# Values estimated by a neural network

| compound | space group | method | result |
|---|---|---|---|
| WNi2 | Immm | ML-DFT (r2SCAN) | bare plasma frequency ω_pl 5.4 eV |
| cubic SiGe(110)/tetragonal SrTiN2(001) heterojunction, coincidence cell 2 | - | ML-r2SCAN+rVV10 with HSE06 band edges | valence-band offset (film minus the substrate) 0.2 eV |
| interface between LaSi2 and InP(001) | - | ML-DFT (r2SCAN) | energy per unit interface area -0.4 J m⁻² |
| solid solution of carbon in aluminum at a temperature of 450 K | - | ML-DFT (r2SCAN) | free energy of grain boundary segregation -0.5 eV |